Machine-learning estimates, not calculations

Calculations on cubic SrCl2(110) grown on cubic SrO(100) with ML-r²SCAN+rVV10 yield a work of separation of 0.58 J/m².
With ML-r²SCAN+rVV10, we obtain for orthorhombic Ca3VN3(100) grown on chalcopyrite CuBS2(101) a work of separation of 1.41 J/m².
Calculations on rhombohedral Ni3S2(10-11) grown on fcc Au(110) with ML-r²SCAN+rVV10 yield a work of separation of 1.55 J/m².
Calculations on Pmmn Ag3Sn(100) on Fd-3m LuRh2(111) with ML-r²SCAN+rVV10 yield a work of separation of 2.95 J/m².
With ML-r²SCAN+rVV10, we obtain for cubic Ir3Ge7(100) grown on tetragonal SmSF(001) (remark: this method failed a lab check: work of separation) a work of separation of 0.99 J/m².
With ML-r²SCAN+rVV10, we obtain for C15 NdMg2(111) grown on cubic InP(110) (remark: this method failed a lab check: work of separation) a work of separation of 1.97 J/m².
With ML-r²SCAN+rVV10, we obtain for Zn(0001)/HfGeO4(112) (remark: this method failed a lab check: a work of adhesion's change between two substrates) a work of separation of 1.08 J/m².
With ML-r²SCAN+rVV10, we obtain for orthorhombic PtSi(101) grown on rhombohedral RbTmS2(10-14) (remark: this method failed a lab check: work of separation) a work of separation of 1.06 J/m².
Calculations on fcc Pt(111) grown on rhombohedral Ni3Se2(01-12) with ML-r²SCAN+rVV10 yield a work of separation of 2.07 J/m².
Calculations on α-V3S(110) grown on cubic BP(100) with ML-r²SCAN+rVV10 (remark: this method failed a lab check: work of separation) yield a work of separation of 3.59 J/m².
Calculations on L12 ScRh3(100) grown on tetragonal BaTe3(001) with ML-r²SCAN+rVV10 (remark: this method failed a lab check: work of separation) yield a work of separation of 2.5 J/m².
With ML-r²SCAN+rVV10, we obtain for trigonal SrMg2As2(0001) grown on hexagonal Na3P(0001) a work of separation of 0.72 J/m².
With ML-r²SCAN+rVV10, we obtain for P63/mcm Zr5Al3C(10-10) on I4/mmm NbPd3(001) a work of separation of 4.44 J/m².
With ML-r²SCAN+rVV10, we obtain for fcc Rh(100) grown on TaN(10-10) [P-6m2] a work of separation of 3.15 J/m².
Calculations on rutile RuO2(101) grown on CaCu5-type ThIr5(10-10) with ML-r²SCAN+rVV10 yield a work of separation of 3.73 J/m².
With ML-r²SCAN+rVV10, we obtain for cubic ScPtSb(110) grown on cubic PbSe(100) a work of separation of 1.15 J/m².
Calculations on P6/mmm YB2(10-11) on P42/mnm SnO2(100) with ML-r²SCAN+rVV10 (remark: this method failed a lab check: work of separation) yield a work of separation of 4.35 J/m².
Calculations on cubic PmPo(100) grown on fcc Al(111) with ML-r²SCAN+rVV10 yield a work of separation of 1.16 J/m².
With ML-r²SCAN+rVV10, we obtain for tetragonal BaMoO4(001) grown on tetragonal ZrO2(001) a work of separation of 1.25 J/m².
With ML-r²SCAN+rVV10, we obtain for monoclinic Ag2SiS3(001) grown on tetragonal CaO2(001) a work of separation of 0.43 J/m².
With ML-r²SCAN+rVV10, we obtain for P63/mmc Ti3Al(10-10) on P63/mmc TaS2(0001) a work of separation of 3.09 J/m².
With ML-r²SCAN+rVV10, we obtain for I4/mcm Ta2Ni(110) on Fd-3m LiGa(110) a work of separation of 3.13 J/m².
With ML-r²SCAN+rVV10, we obtain for Pnnm CuSe2(101) on I-42m Cu2CdSiTe4(001) (remark: this method failed a lab check: work of separation) a work of separation of 0.52 J/m².
With ML-r²SCAN+rVV10, we obtain for tetragonal HfSiS(001) grown on orthorhombic YSi(111) a work of separation of 0.9 J/m².
With ML-r²SCAN+rVV10, we obtain for MAX-phase V2GaC(10-10) grown on tetragonal SrNb4O6(001) a work of separation of 0.78 J/m².
Calculations on P6/mmm VB2(10-11) on Fm-3m PtSn2(111) with ML-r²SCAN+rVV10 yield a work of separation of 1.46 J/m².
With ML-r²SCAN+rVV10, we obtain for orthorhombic Zr2Se(100) grown on trigonal Ni2In3(0001) a work of separation of 1.38 J/m².
Calculations on monoclinic MoO2(10-1) grown on cubic ScPd3(110) with ML-r²SCAN+rVV10 yield a work of separation of 1.89 J/m².
Calculations on Fm-3m ZrN(100) on Fm-3m AgBr(100) with ML-r²SCAN+rVV10 (remark: this method failed a lab check: work of separation) yield a work of separation of 1.21 J/m².
With ML-r²SCAN+rVV10, we obtain for hexagonal Ta2GaC(0001) grown on cubic Ca3SnO(110) (remark: this method failed a lab check: work of separation) a work of separation of 1.5 J/m².
With ML-r²SCAN+rVV10, we obtain for P63/mmc Cr2AlC(0001) on Pm-3m CoAl(100) a work of separation of 5.87 J/m².
With ML-r²SCAN+rVV10, we obtain for tetragonal MoO2(100) grown on CsCl-type ThTe(111) a work of separation of 3.05 J/m².